Estimates for ideal, clean interfaces

Pm-3m HoMg(100) on I4/mmm MoSi2(110) was studied in ML-estimated r2SCAN+rVV10, where its work per unit area to separate the interface into two free surfaces equals 3.05 J m-2.
C2/m Ga2O3(100) on P3121 BaZnO2(10-12) was studied in ML-estimated r2SCAN+rVV10, where its work per unit area to separate the interface into two free surfaces equals 1.04 J m-2.
Within ML-estimated r2SCAN+rVV10, PtSi(101) on a Rh(111) substrate is found to have a work per unit area to separate the interface into two free surfaces of 3.77 J m-2.
Within ML-estimated r2SCAN+rVV10, TaSb<sub>2</sub>(001) on a TbHg(111) substrate is found to have a work per unit area to separate the interface into two free surfaces of 2.82 J m-2.
Within ML-estimated r2SCAN+rVV10, SrCl<sub>2</sub>(111) on a hexagonal CdSe(0001)A substrate is found to have a work per unit area to separate the interface into two free surfaces of 0.58 J m-2.
Within ML-estimated r2SCAN+rVV10, hexagonal MoS<sub>2</sub>(0001) on a B<sub>6</sub>As(0001) substrate is found to have a work per unit area to separate the interface into two free surfaces of 1.33 J m-2.
Within ML-estimated r2SCAN+rVV10, Ti<sub>4</sub>O<sub>5</sub>(100) on an Ac(111) substrate is found to have a work per unit area to separate the interface into two free surfaces of 1.93 J m-2.
Within ML-estimated r2SCAN+rVV10, K<sub>3</sub>P(10-10) on a Rh<sub>2</sub>O<sub>3</sub>(100) substrate is found to have a work per unit area to separate the interface into two free surfaces of 0.91 J m-2.